Predictions of a model fitted to DFT (not simulated directly).

When CuK2As [Cmcm] is calculated with ML-r2SCAN meta-GGA, the hole mass is 2.97 m_e.
When Be3Al6Ga2Si6O27 [P-1] is calculated with ML-r2SCAN meta-GGA, the hole mass is 6.1 m_e.
We ran ML-r2SCAN+rVV10 on NiZnLa2S5 [Pbcm] and found that its hole mass is 1.17 m_e.
When Sr5In4Te4S7 [Imm2] is calculated with ML-r2SCAN+rVV10, the hole mass is 0.83 m_e.
We ran ML-r2SCAN+rVV10 on TlCuIBr6 [P1] and found that its hole mass is 3.8 m_e.
When C18H34NiP4O14 [P-1] is calculated with ML-r2SCAN+rVV10, the hole mass is 13.6 m_e.
When TaOI2Cl [C2/m] is calculated with ML-r2SCAN+rVV10, the hole mass is 1.18 m_e.
We ran ML-r2SCAN+U on MoZrSr2O6 [P2_1/c] and found that its hole mass is 5.4 m_e.
When Sc2Mg2O5 [R-3m] is calculated with ML-r2SCAN+rVV10, the hole mass is 2.28 m_e.
When OsCa2IO6 [C2/m] is calculated with ML-r2SCAN meta-GGA, the hole mass is 2.23 m_e.
We ran ML-r2SCAN+U on Co3K8O8 [C2/m] and found that its hole mass is 25.6 m_e.
We ran ML-r2SCAN meta-GGA on GaMnYO5 [Pbam] and found that its hole mass is 4.0 m_e.